Estimates, from a fitted model

For each compound: ML-estimated band gap energy [eV]; ML-estimated enthalpy of formation [eV/atom]; ML-estimated static dielectric constant; ML-estimated Debye temperature [K]
CuPO$_3$ [C2/m]: 3.60, -1.8, 6.2, 340
Li$_3$Sb$_2$Tm: 0.51, -0.9, 19.3, 290
Ni$_3$CuGaMg$_2$Se$_6$: 0.94, -0.70, 13.2, 250
CdRbPrSe$_3$: 2.44, -1.5, 11.9, 170
InMnTlTe$_3$: 1.12, -0.42, 20.4, 140
HgSc2S4: 1.68, -1.6, 17.4, 260
Na2.98ErAg0.02Cl6: 6.11, -2.3, 6.3, 230
Ba$_{0.25}$Sr$_{0.75}$La$_2$W$_5$O$_{14}$: 0.96, -2.6, 22.7, 390
Zn$_{0.55}$S$_{0.7}$Al$_{0.45}$As$_{0.3}$: 2.57, -1.0, 9.3, 350
Ca0.96Sr0.04AgSb: 0.66, -0.73, 20.2, 240
BaCu$_2$Sn$_{0.85}$Ge$_{0.15}$Se$_4$: 1.61, -0.8, 12.2, 220
Rb$_{1.6}$K$_{0.4}$S$_3$: 2.30, -1.0, 6.6, 190
Mg$_{1.9}$Y$_{0.1}$N: 2.06, -0.80, 13.2, 610
Hg$_3$PS$_4$Br: 2.58, -0.35, 18.5, 160
NdNb0.95Ta0.05O4: 4.64, -3.4, 19.1, 410
Cd$_4$Cu$_2$Se$_2$S$_5$Pb: 1.25, -0.57, 14.4, 210
Y$_{1.94}$Sb$_{0.06}$SO$_2$: 4.39, -3.6, 13.3, 450
Ba$_2$V$_4$S$_3$O$_{18}$ [C2/c]: 2.05, -2.3, 9.4, 380
BaCuTe$_{0.97}$W$_{0.03}$F [P4/nmm]: 2.14, -2.1, 12.1, 210
ZnCu$_2$Sn$_{0.4}$Ge$_{0.6}$S$_4$: 1.84, -0.57, 10.0, 330
Ag4CeMo4O16 [I41/a, tetragonal]: 2.57, -1.8, 12.6, 240
Hg$_4$MgSe$_5$: 0.57, -0.45, 19.2, 160
GeF$_3$: 5.65, -2.4, 17.1, 250
CuH4BrClO5: 2.96, -0.55, 5.2, 250
H$_{1.98}$F$_{0.02}$: 13.90, 0.01, 2.72, 130
Ba$_2$Co$_{0.2}$Mn$_{0.8}$WO$_6$: 2.43, -2.8, 26.7, 370
AlPSe$_4$: 2.36, -0.53, 7.9, 190
Sn0.3TePb0.7: 0.12, -0.35, 457, 180
Li0.56Cu1.44ZnSnS4: 1.68, -0.71, 10.0, 310
Ba$_2$CdSe$_{0.2}$Te$_{0.8}$O$_6$: 3.29, -2.2, 15.8, 380
CuTiGd$_2$O$_6$: 1.95, -3.1, 26.7, 420
Mn$_3$Tl$_2$Se$_4$: 1.50, -0.67, 23.0, 170